Calculated results with some random noise added

Task: estimate the approximate HSE06 result for the Te_Si substitutional defect directly beside N at an interstitial site in diamond cubic Si (Fd-3m).
Answer: binding energy with the Fermi level at the conduction band's bottom 1.58 eV

Q: What does approximate HSE06 give for Ti on the Zr sublattice paired with the Ca_Zr substitutional defect at nearest-neighbour distance in monoclinic ZrO2 (P21/c)?
A: The binding energy (positive if they attract) (Ca_Zr(-2) + Ti_Zr(-1) → Ca_Zr–Ti_Zr(-3)) is -0.55 eV.

Task: estimate the approximate HSE06 result for a V_O vacancy beside a F atom occupying an O site in rutile GeO2 (P42/mnm).
Answer: location of ε(+1/0) above the valence band edge 3.84 eV

Q: What does approximate HSE06 give for a complex of an O_P substitution and a H_i interstitial in zinc-blende GaP (F-43m)?
A: The E_B (neutral) is 2.13 eV.

Q: What does approximate HSE06 give for a complex of fluorine at an oxygen site and fluorine on the oxygen site in wurtzite BeO (P63mc)?
A: The binding energy of the neutral pair is 2.91 eV.

Task: estimate the approximate HSE06 result for one S atom in place of a host O atom and C on the O sublattice on neighbouring sites in m-HfO2 (remark: a level of C_O–S_O may be missing).
Answer: pair binding energy for a Fermi level at mid-gap 2.37 eV

Q: What does approximate HSE06 give for Te replacing a Sb atom next to a missing Ga atom in zinc-blende GaSb (F-43m)?
A: The complex binding energy, Te_Sb(+1) + v_Ga(-1) → Te_Sb–v_Ga(0) is 0.61 eV.

Q: What does approximate HSE06 give for a nearest-neighbor pair of substitutional Hf on the Si sublattice and C at a N site in beta-Si3N4 (P63/m)?
A: The energy of the +1/0 transition above the valence band top is 1.24 eV.

Task: estimate the approximate r2SCAN result for Cl_Te with a neighbouring V_Te with charge +3 in ZnTe (zinc-blende) (remark: The guest and the vacancy have formal charges of one sign, so they may repel, and be kept together only by the definition; The lowest form's or the saddle's largest moves, in the smaller cell and then in HSE06, add up to over 0.8 Å, so HSE06's value is less sure).
Answer: migration barrier (in all three dimensions) 1.02 eV

Task: estimate the approximate HSE06 result for the Al_Si-Mg_Si complex in 4H-SiC (P63mc).
Answer: transition level above valence band (-2/-3) 1.92 eV

Q: What does approximate HSE06 give for H at an interstitial site in the first coordination shell of one N atom in place of a host Ge atom in germanium?
A: The neutral complex dissociation energy is 3.1 eV.

Task: estimate the approximate HSE06 result for the Cd_In-N_P complex in zinc-blende InP.
Answer: binding energy evaluated at the conduction band's bottom 0.09 eV

Q: What does approximate HSE06 give for the Cu interstitial in the +1 charge state in ZnS (F-43m) (zinc-blende)?
A: The migration enthalpy (in all three dimensions) is 0.29 eV.

Q: What does approximate HSE06 give for phosphorus on the sulfur site beside a fluorine atom occupying a sulfur site in bulk 2H-MoS2?
A: The neutral complex dissociation energy is 1.23 eV.

Q: What does approximate r2SCAN give for F_O bound to a nearest-neighbour O vacancy in charge state +3 in hexagonal La2O3 (remark: The guest and the vacancy have formal charges of one sign, so they may repel, and be kept together only by the definition)?
A: The migration barrier (within the (0 0 1) plane) is 0.56 eV.

Q: What does approximate HSE06 give for the O monovacancy with Na substituting for Sn as its nearest neighbour in litharge-type SnO?
A: The binding energy of the +1 complex is 0.42 eV.

Task: estimate the approximate HSE06 result for a nearest-neighbor pair of an O vacancy and a vacancy on the O site in HfZrO4 (Pc) (an ordered alloy).
Answer: energy released by the reaction v_O(+2) + v_O(+2) → v_O–v_O(+4) 0.01 eV

Task: estimate the approximate HSE06 result for a missing Si atom in zinc-blende SiGe (an ordered alloy).
Answer: ε(0/-1) − E_V 0.23 eV

Q: What does approximate HSE06 give for Zn replacing a Ga atom beside Hf substituting for In in InGaZnO4 (P2/m) (an ordered alloy)?
A: The binding energy (positive if they attract) (Fermi level at mid-gap) is 0.21 eV.

Task: estimate the approximate HSE06 result for Ga on As's site next to Ga on As's site in ZB GaAs.
Answer: stabilization energy of the pair in Ga_As(+1) + Ga_As(+1) → Ga_As–Ga_As(+2) 0.67 eV

Q: What does approximate HSE06 give for the In-on-Ga substitution with the C_O substitutional defect as its nearest neighbour in β-Ga2O3 (C2/m)?
A: The energy lowering upon pairing, C_O(-1) + In_Ga(0) → C_O–In_Ga(-1) is -0.17 eV.

Task: estimate the approximate HSE06 result for the nearest-neighbour configuration of the Si_Ga substitutional defect and a single Fe atom replacing Ga in wurtzite GaN.
Answer: binding energy (positive if they attract) (Fe_Ga(0) + Si_Ga(+1) → Fe_Ga–Si_Ga(+1)) 0.03 eV

Q: What does approximate HSE06 give for the first-neighbour pair formed by La substituting for Sr and the H interstitial in antiferrodistortive SrTiO3 (remark: sensitive to the host's soft mode; the perfect host can distort, which the reference lacks)?
A: The energy lowering upon pairing, La_Sr(+1) + H_i(+1) → La_Sr–H_i(+2) is -0.22 eV.

Q: What does approximate HSE06 give for yttrium substituting for calcium in CaF2 (Fm-3m) (remark: the host may rearrange around Y_Ca(-1))?
A: The E(+1/-1) − E_VBM is 8.76 eV.

Q: What does approximate r2SCAN give for mobile interstitial B in Mo (bcc)?
A: The migration barrier (in all three dimensions) is 0.68 eV.

Q: What does approximate HSE06 give for substitutional gallium on the aluminum sublattice next to magnesium substituting for aluminum in sapphire (Al2O3)?
A: The fixed-charge binding energy for Ga_Al(0) + Mg_Al(0) → Ga_Al–Mg_Al(0) is -0.2 eV.

Task: estimate the approximate r2SCAN result for Ti interstitial in charge state +4 in Sc2O3 (Ia-3) (bixbyite) (remark: r2SCAN's barrier changed by -0.44 eV from the smaller supercell to the larger, so it may not be converged in the cell's size; In r2SCAN a form with the displaced host atom further from the guest, or the host further rearranged, lies up to 0.1 eV below the lowest compact form).
Answer: kinetic barrier to long-range diffusion (in all three dimensions) 1.4 eV

Q: What does approximate HSE06 give for Al occupying one Si site with a single O atom replacing N as its nearest neighbour in Si2N2O (Cmc21) (remark: the host may rearrange around Al_Si–O_N(-2))?
A: The binding energy (attraction positive) for Al_Si(-1) + O_N(-1) → Al_Si–O_N(-2) is -0.52 eV.

Q: What does approximate HSE06 give for one Na atom in an interstitial position in the first coordination shell of Ge occupying one Si site in alpha-quartz SiO2 (P3221) (remark: the host may rearrange around Ge_Si–Na_i(-1))?
A: The ε(+1/-1) − E_V is 5.34 eV.

Q: What does approximate HSE06 give for a magnesium atom occupying an aluminum site paired with a V_Al vacancy in wurtzite AlN (remark: Mg_Al–v_Al(-4) may not be converged; Mg_Al–v_Al can rearrange into a lower defect; v_Al can rearrange into a lower defect)?
A: The binding energy (positive if they attract) (Mg_Al(-1) + v_Al(-3) → Mg_Al–v_Al(-4)) is -1.73 eV.

Task: estimate the approximate r2SCAN result for B_Al with a neighbouring V_Al [-3] in AlAs (zinc-blende) (remark: The lowest form's or the saddle's largest moves, in the smaller cell and then in HSE06, add up to over 0.8 Å, so HSE06's value is less sure).
Answer: migration energy (in all three dimensions) 2.58 eV

Q: What does approximate HSE06 give for the 1NN complex of Be on the C sublattice with Sn substituting for C in diamond?
A: The binding energy associated with Be_C(+1) + Sn_C(0) → Be_C–Sn_C(+1) is 5.87 eV.